Surrogate-model predictions

formula	theory	remark	work of separation [J/m²]
P6/mmm LaZn5(0001) on Fm-3m CoSi2(110)	ML-estimated r2SCAN+rVV10	-	2.7
Ce(001)/NiSi(111)	ML-estimated r2SCAN+rVV10	this method has passed no lab check, and failed one on pairs that react	3.24
I4/mmm Pt2Si(100) grown on Immm V3B4(001)	ML-estimated r2SCAN+rVV10	-	3.99
Pm-3m HfIr3(111) grown on Fd-3m YIr2(111)	ML-estimated r2SCAN+rVV10	-	4.87